Estimates, from a fitted model

# ML-estimated low-frequency dielectric constant; ML-estimated band gap E_g [electron volts]; ML-estimated thermal conductivity [W/m·K]
Sr5Be2PtCl2O8, 9 2.80 1.6
PbTi0.1Sn0.9O3 (P4mm), 120 3.41 2.5
P2O4.9S0.1, 5.1 7.29 3.5
SrZrSi4O11, 7.7 6.63 2.4
Sr0.2Ba0.8CO3, 8 6.25 1.4
ScSnTaO6, 23 4.32 11
Gd2CdO4, 15 4.08 3.0
Cs3KW2O8, 6.9 5.41 1.1
MnHf0.41Sn0.59O3, 17 2.84 3.5
Tb2MoPbO7, 23 2.90 1.3
SmAlTeO6, 12 4.77 5.5
Ba2TbNb0.98Ir0.02Ce0.018O6.036, 40 3.03 2.4
DyZnP2IO7, 7.8 5.04 2.0
NiTeRuO6, 13 1.25 7.5
Nd2Ge2O7, 13 4.87 2.2
MgBi2O4, 21 2.84 2.2